Estimates, from a fitted model

# ML-estimated highest phonon frequency [cm⁻¹]
CaH2CBrO3, 3300
NaYbGeO4, 830
Cu0.98Ag0.02Te2I, 170
Zn0.1Hg0.9S, 340
Ga3AsP2, 370
AgSrN, 530
NaBSe2, 840
KPCO, 1900
Sc2Ru3S9, 420
Pm-3m Li9N0.49S3.51, 520
Fe0.92Ru0.08PTe3, 440
CaReH9, 2100
NaBrF4, 560
Rb2PtBr6, 240
Ba3AlNb2O9, 800
C2/m YBrN, 870